Machine-learning estimates for real and hypothetical materials (not calculations)

With ML-DFT (r2SCAN), we obtain for Dy$_{3}$Lu$_{2}$Mo$_{5}$O$_{20}$F$_{5}$ [C2/m, No. 12] (remark: without LO-TO splitting) a highest zone-center phonon frequency of 975 cm-1.

Calculations on AlGa2S3Cl3 [P21/c] with ML-r2SCAN+rVV10 (remark: without LO-TO splitting) yield a highest zone-center phonon frequency of 520 cm-1.

With ML-DFT (r2SCAN), we obtain for C$_{6}$H$_{3}$N$_{2}$SBr [P$\bar{1}$, No. 2] (remark: without LO-TO splitting) a highest zone-center phonon frequency of 3075 cm-1.

Calculations on Cr(SeCN)$_{2}$ [C2/m, No. 12] with ML-r2SCAN+rVV10 (remark: without LO-TO splitting) yield a highest zone-center phonon frequency of 2311 cm-1.